Values estimated by a neural network for possibly hypothetical materials (not simulated directly):

an ML model of the study of a defect (r²SCAN+rVV10, against HSE06's band edges) run on RaAu2S2 (I41/amd), Ta on Ra's site (remark: further charges may be stable) finished: formation energy of the defect with the Fermi level at mid-gap, under growth conditions that favour it = 4.3 eV
ML-r²SCAN+rVV10 run on TiAl(101) in contact with Si-ended FeSi-type CoSi(111) (remark: this method failed a lab check) finished: ideal work of separation (W_sep) = 3.8 J/m²
ML-r²SCAN run on amorphous Co35Fe55Mo6Zr4 (remark: a learned potential made the glass; the modulus is about 15% above a fully relaxed glass's) finished: elastic modulus = 152 GPa
ML-r²SCAN run on amorphous Te0.59Al0.17La0.15P0.09O1.885 (remark: a learned potential made the glass) finished: static dielectric constant ε0 = 16
ML-r²SCAN+rVV10 with HSE06 band edges run on monolayer BiOI on Sn(101) (remark: this method failed a lab check) finished: φBn = -0.4 eV
ML-r²SCAN run on CoCuS (Pnma), (001) surface finished: surface energy per unit area = 0.6 J/m²
ML-r²SCAN run on Sr3NdRhO6 (R-3c, No. 167) finished: effective hole mass = 4 m0
ML-r²SCAN run on KSbO3 (Pm-3m, No. 221), (210) surface finished: ionization potential = 5.4 eV
ML-r²SCAN run on Tl3Be/SiO2 stack (remark: a learned potential made the glass; this method failed a lab check) finished: effective work function = 3.7 eV
ML-r²SCAN run on AlGaN2(0001)–ZrSi2 interface finished: areal energy density of the interface = 0.7 J/m²
ML-HSE run on Na2ZnSnO4 (Pc, No. 7) finished: formation energy from the elements = -1.6 eV atom⁻¹
ML-r²SCAN run on Cu2Nb4O11 (P1, No. 1) finished: effective hole mass = 7 m0